Calculated results with some random noise added

{"compound": "wurtzite GaN", "space_group": "P6_3mc", "system": "substitutional As on the N site paired with substitutional O on the N site", "method": "approximate hybrid DFT (HSE06)", "binding energy E_b for (As_N-O_N)^{+1} from As_N^{0} + O_N^{+1} (energy released on pairing) [eV]": -0.14}
{"compound": "alpha-Al2O3", "space_group": "R-3c", "system": "N on O's site next to a vacancy of Al", "method": "approximate hybrid DFT (HSE06)", "remark": "N_O–v_Al(+1) can rearrange into a lower defect; N_O–v_Al can rearrange into a lower defect; v_Al can rearrange into a lower defect", "binding energy E_b for (N_O-V_Al)^{+1} from N_O^{+1} + V_Al^{0} (energy released on pairing) [eV]": 4.69}
{"compound": "C", "space_group": "Fd-3m", "system": "Be at a substitutional site paired with P at a substitutional site", "method": "approximate hybrid DFT (HSE06)", "binding energy E_b for (Be_C-P_C)^{0} from Be_C^{-1} + P_C^{+1} (energy released on pairing) [eV]": 1.59}
{"compound": "m-HfO2", "system": "substitutional Ba on the Hf site paired with substitutional Ta on the Hf site", "method": "approximate hybrid DFT (HSE06)", "binding energy E_b for n-type limit, E_F = E_c (energy released on pairing) [eV]": -0.38}
{"compound": "diamond-cubic Ge", "space_group": "Fd-3m", "system": "In on Ge's site next to interstitial F", "method": "approximate hybrid DFT (HSE06)", "binding energy E_b for neutral defects (energy released on pairing) [eV]": 1.16}
{"compound": "diamond cubic Si", "system": "C at a substitutional site paired with an interstitial F atom", "method": "approximate hybrid DFT (HSE06)", "binding energy E_b for p-type limit, E_F = E_v (energy released on pairing) [eV]": 0.76}
{"compound": "4H-SiC", "system": "substitutional Cl on the C site paired with an interstitial O atom", "method": "approximate hybrid DFT (HSE06)", "binding energy E_b for (Cl_C-O_i)^{-1} from Cl_C^{+1} + O_i^{-2} (energy released on pairing) [eV]": 2.12}
{"compound": "monoclinic ZrO2", "space_group": "P21/c", "system": "La on Zr's site next to Mg on Zr's site", "method": "approximate hybrid DFT (HSE06)", "binding energy E_b for n-type limit, E_F = E_c (energy released on pairing) [eV]": -0.06}